Output of a DFT surrogate for materials that may not exist (not first-principles results).

compound  symmetry  system  theory  remark  result
a-Ta<sub>0.8</sub>Al<sub>0.2</sub>O<sub>2.3</sub>/InGaAs<sub>2</sub>  -  -  ML-r2SCAN with hybrid band edges  a learned potential made the glass; this method failed a lab check  CBO (Ta<sub>0.8</sub>Al<sub>0.2</sub>O<sub>2.3</sub> − InGaAs<sub>2</sub>) 2.19 eV
I-42d AgGaSe<sub>2</sub>(101) with a Pm-3m PrHg(100) overlayer  -  -  ML-r2SCAN+rVV10 with HSE06 band edges  this method failed a lab check; 4f levels left out  φ<sub>Bn</sub> 0.02 eV
N in Ir at 550 K  -  -  ML-r²SCAN  -  Gibbs free energy of grain boundary segregation -1.19 eV
2L-V<sub>2</sub>PdS<sub>6</sub>  -  -  ML-r2SCAN+rVV10  this method failed a lab check  W<sub>sep</sub> 0.368 J m-2
TaMoN/CdSe(0001) interface  -  -  ML-r2SCAN with HSE06 band edges  this method failed a lab check  φ<sub>Bn</sub> -0.35 eV
ZnZr<sub>3</sub>C<sub>2</sub>  P6<sub>3</sub>/mmc  (10-12)-oriented surface  ML-LDA  -  surface energy σ 2.03 J m-2
Al2GeN  R-3m  -  ML-r²SCAN  -  formation energy -0.63 eV per atom
NaTaWMoSe<sub>6</sub>  P-6  (21-30)-oriented surface  ML-r2SCAN+rVV10  -  valence band maximum below the vacuum level 4.63 eV
InGeTaO6  P321  -  ML-r²SCAN  -  high-frequency dielectric constant ε<sub>∞</sub> (r2SCAN) 4.47
BaSb2B2O7  R32  Rb on Ba's site, in the growth that favours it most  ML-r2SCAN with HSE06 band edges  further charges may be stable  formation energy ΔE<sub>f</sub> with the Fermi level at the center of the bandgap 1.25 eV
a-Si<sub>0.08</sub>Sb<sub>0.18</sub>S<sub>0.74</sub>  -  -  ML-r2SCAN+D3  a learned potential made the glass  estimated bandgap energy with band tails omitted 1.68 eV
amorphous Si32As15Ga53  -  -  ML-r2SCAN+D3  a learned potential made the glass  estimated bandgap energy with band tails omitted 1.69 eV
Li(110) on Al2O3(100) (β-gallia structure)  -  -  ML-r2SCAN+rVV10  this method failed a lab check  ideal work of separation 0.54 J m-2
Mg2AlVN4  I-4  -  ML-DD-r2SCANH with spin-orbit coupling  -  estimated VBM–CBM gap 3.84 eV
Y<sub>2</sub>AgPd<sub>5</sub>S<sub>8</sub>  Pmmm  -  ML-GGA-PBEsol  -  estimated VBM–CBM gap 0.00 eV
Ti<sub>4</sub>FMn<sub>5</sub>  P4/mmm  -  ML-r²SCAN  -  estimated VBM–CBM gap 0.00 eV
Cs<sub>2</sub>Tl<sub>2</sub>PdSn<sub>2</sub>Te<sub>9</sub>  Fmmm  (011)-oriented surface  ML-r2SCAN+rVV10  -  valence band maximum below the vacuum level 4.48 eV
cesium aluminum tungstate  Cmcm  -  ML-r²SCAN  -  estimated VBM–CBM gap 4.44 eV
a-HfSiO<sub>4</sub> with a crystalline Hf<sub>3</sub>TaC<sub>4</sub> overlayer, with 2 interfacial O atoms per nm²  -  -  ML-r²SCAN  a learned potential made the glass  unrelaxed work of adhesion 2.44 J m-2
C<sub>12</sub>H<sub>16</sub>AuBF<sub>4</sub>N<sub>4</sub>O<sub>2</sub>  P-4  -  ML-r2SCAN and r2SCAN+rVV10  -  electronic dielectric constant 2.50
2L-TaNi<sub>2</sub>Te<sub>2</sub>  -  -  ML-r2SCAN+rVV10  this method failed a lab check  W<sub>sep</sub> 0.371 J m-2
SrAl<sub>2</sub>N<sub>2</sub>  R-3m  temp. 300 K  ML-r²SCAN  -  lattice contribution to thermal conductivity in the isotopically pure limit 23.1 W/mK
Bi<sub>2</sub>STe<sub>2</sub>  R-3m  -  ML-vdW-DF-cx  -  estimated VBM–CBM gap 0.29 eV
magnesium ultraphosphate  P2<sub>1</sub>/c  temp. 300 K  ML-r2SCAN+U  -  lattice contribution to thermal conductivity in the isotopically pure limit 1.75 W/mK